{"formula": "LaSrN", "sg": "P3m1, trigonal", "xc": "ML-r2SCAN+rVV10", "Im ε_inter at ħω = 2 eV": 4.6}
{"formula": "Tl2H6C5S2I5", "sg": "P-1, triclinic", "xc": "ML-r2SCAN+rVV10", "elastic stiffness C66 [GPa]": 6}
{"formula": "Al3MnN4", "sg": "P3m1, trigonal", "xc": "ML-r2SCAN meta-GGA", "bulk/shear modulus ratio": 2.1}
{"formula": "Zr3O", "sg": "P-31m", "xc": "ML-r2SCAN meta-GGA", "density of states at the Fermi energy [per eV per atom]": 0.42}